Estimates from a network trained on simulations for known or invented materials

When TiZn3Ni3Pd [I4/mcm] is calculated with ML-r2SCAN, the interband ε2 (5 eV) is 6.60.
We ran ML-r2SCAN on ScNiCuSi [F-43m] and found that its interband ε2 (5 eV) is 11.5.
When Sr8TiNbO6 [R-3m] is calculated with ML-r2SCAN, the interband ε2 (5 eV) is 1.87.
When Tm2Rh12Si7 [P-6] is calculated with ML-r2SCAN, the interband ε2 (5 eV) is 7.98.